Machine-learning estimates, not calculations

At the estimated r2SCAN+rVV10 level, CsCl-type NdZn (100)/rhombohedral Ti5Al2C3 (0001) shows a W_sep of 3.2 J m⁻².
According to estimated r2SCAN+rVV10, cubic ScAl3 (100)/tetragonal Mo2B (001) has a W_sep of 4.6 J m⁻².
At the estimated r2SCAN+rVV10 level, hexagonal Mg (10-10)/SiC (110) (F-43m) (remark: this method failed a lab check: work of separation) shows a W_sep of 2.4 J m⁻².
According to estimated r2SCAN+rVV10, fluorite-type PtIn2 (110)/AlB2-type ThNi2 (10-10) has a W_sep of 2.9 J m⁻².
According to estimated r2SCAN+rVV10, C15 ZrW2 (110)/hexagonal TaSi2 (10-10) has a W_sep of 5.3 J m⁻².
At the estimated r2SCAN+rVV10 level, fcc Cu (110)/hexagonal Ru (10-10) shows a W_sep of 3.8 J m⁻².
At the estimated r2SCAN+rVV10 level, orthorhombic Ir2Si (100)/cubic Ge (100) (remark: this method failed a lab check: work of separation) shows a W_sep of 4.1 J m⁻².
According to estimated r2SCAN+rVV10, orthorhombic CaZrO3 (010)/cubic Cu3TaSe4 (100) has a W_sep of 1 J m⁻².
At the estimated r2SCAN+rVV10 level, P-31m Ta2N(10-10) on F-43m BeS(110) (remark: this method failed a lab check: work of separation) shows a W_sep of 1.9 J m⁻².
According to estimated r2SCAN+rVV10, P-3m1 BaMg2As2(10-11) on P-3m1 CaCd2Sb2(10-11) has a W_sep of 1.1 J m⁻².
At the estimated r2SCAN+rVV10 level, cubic CoAl (110)/cubic TiNiSn (110) (remark: this method failed a lab check: work of separation) shows a W_sep of 4.4 J m⁻².
According to estimated r2SCAN+rVV10, cubic SrPd2 (111)/hexagonal Cr2AlC (0001) has a W_sep of 2.8 J m⁻².
At the estimated r2SCAN+rVV10 level, CrB-type TaB (010)/fcc Pd (100) shows a W_sep of 5.3 J m⁻².
At the estimated r2SCAN+rVV10 level, Pm-3m TbZn(110) on R-3 Mo3Te4(01-12) shows a W_sep of 1.9 J m⁻².
At the estimated r2SCAN+rVV10 level, cubic Ni3Ge (111)/cubic YPt3 (111) shows a W_sep of 3.4 J m⁻².
According to estimated r2SCAN+rVV10, P63/mmc Cr2AlC(0001) on I4/mmm Pt2Si(100) has a W_sep of 4.4 J m⁻².
According to estimated r2SCAN+rVV10, P63/mmc Os(10-11) on P63/mmc Dy(10-11) has a W_sep of 4.3 J m⁻².
According to estimated r2SCAN+rVV10, hexagonal Sc5Ge3 (10-10)/perovskite KMgH3 (110) (remark: this method failed a lab check: work of separation) has a W_sep of 1.8 J m⁻².
At the estimated r2SCAN+rVV10 level, R-3m MoB2(10-14) on P2/c ScNbO4(11-1) (remark: this method failed a lab check: work of separation) shows a W_sep of 1.5 J m⁻².
At the estimated r2SCAN+rVV10 level, ε-Cu15Si4 (100)/β-Mn-type Mo3Al2C (100) shows a W_sep of 3.6 J m⁻².
At the estimated r2SCAN+rVV10 level, monoclinic Ni5Ge3 (100)/cubic LaS (100) shows a W_sep of 2.1 J m⁻².
According to estimated r2SCAN+rVV10, hexagonal Pd2Si (11-21)/hexagonal SrAg5 (0001) has a W_sep of 2.3 J m⁻².
At the estimated r2SCAN+rVV10 level, Fd-3m Ti2C(100) on Pm-3m FeCo(110) shows a W_sep of 3.8 J m⁻².
According to estimated r2SCAN+rVV10, TiO2 (110) (P4_2/mnm)/hexagonal GdInO3 (10-10) has a W_sep of 1.3 J m⁻².